Surrogate-model predictions

polar orthorhombic HfO2, first-neighbour pair formed by Sc substituting for Hf and B occupying one Hf site / ML-estimated HSE06 / energy released by the reaction B_Hf(-3) + Sc_Hf(-1) → B_Hf–Sc_Hf(-4) -0.23 eV
3C-SiC, O at an interstitial site in the first coordination shell of substitutional Sb on the Si site / surrogate HSE06 / binding energy when E_F lies at the valence band's top -0.44 eV